Approximate values from a learned model for known or invented materials (not first-principles results)

formula  space group  system  functional  result
trigonal Sc2Al3In14Fe7  P-3m1  (01-11) slab  ML-r²SCAN  adsorption energy of F by r2SCAN -1.8 eV
orthorhombic TaWB2  Amm2  (001) slab  ML-r²SCAN  adsorption energy of H by r2SCAN -0.7 eV
orthorhombic W3NiB3  Cmcm  (130) slab  an ML model of the study of adsorption in HSE06+D4 (starting from r²SCAN+rVV10's structures)  adsorption energy of O by HSE06+D4 -1.5 eV
trigonal Ca6IrPt  P-31c  (2-1-12) slab  ML-RPBE  adsorption energy of N by RPBE -0.5 eV
monoclinic MoTc7As15Te  Pm  (101) slab  an ML model of the study of adsorption in HSE06+D4 (starting from r²SCAN's structures)  adsorption energy of CO by HSE06+D4 -1.8 eV
tetragonal AlPaCl8  I-4  (103) slab  an ML model of the study of adsorption in HSE06 (starting from r²SCAN's structures)  adsorption energy of H by HSE06 0.2 eV
Dy3Ir3In  Cmcm  (021) surface  ML-RPBE  adsorption energy of H by RPBE -0.6 eV
orthorhombic NaInTe  Pnma  (101) slab  an ML model of the study of adsorption in HSE06 (starting from r²SCAN's structures)  adsorption energy of H by HSE06 0.6 eV
monoclinic BaPdAuBi2  P21/m  (10-1) slab  ML-r²SCAN  adsorption energy of H by r2SCAN 0.1 eV
monoclinic RbY5Te14  C2/c  (110) slab  ML-r²SCAN  adsorption energy of O by r2SCAN 0.1 eV
BiAuTeSe  Cm  (010) surface  ML-RPBE  adsorption energy of H by RPBE 0.5 eV
Ni2RhGa  P4/mmm  (101) surface  an ML model of the study of adsorption in HSE06+D4 (starting from r²SCAN's structures)  adsorption energy of OH by HSE06+D4 -0.3 eV